Values estimated by a neural network for materials that may not exist (not simulated directly)

crystal & symmetry & case & method & remark & result \\
\hline
Cs1 Ho1 S4 Si1 & P2_12_12_1, no. 19 & temperature: 300 K & ML-r2SCAN+rVV10 & - & isotope-pure lattice thermal conductivity (LTC) 1.03 W m-1 K-1 \\
Bi1 Ge2 Te3 Y6 & C2/m, no. 12 & - & ML-r²SCAN & - & predicted energy band gap 0.00 eV \\
Mg1 Nb8 O14 & Pbam, no. 55 & - & ML-r²SCAN & - & CBM effective mass 2.08 m_0 \\
Ta6C3Ag & R3 & C and Ag on each other's sites, charge: 0 & ML-r²SCAN & - & close anti-site pair energy 3.98 eV \\
bilayer HfS2 & - & - & ML-r2SCAN+rVV10 & this method failed a lab check & separation energy per unit area 0.273 J/m² \\
P63/mmc LiO(10-12) on Fm-3m NaBr(100) & - & - & ML-r2SCAN+rVV10 & this method failed a lab check & work of separation per unit area 0.54 J/m² \\
amorphous P19Sb10S71 & - & - & ML-r2SCAN+rVV10 & a learned potential made the glass & E_form -0.14 eV/atom \\
interface between Ta3Sn and 6H-SiC(0001) & - & - & ML-r²SCAN & - & interfacial energy γ 1.58 J/m² \\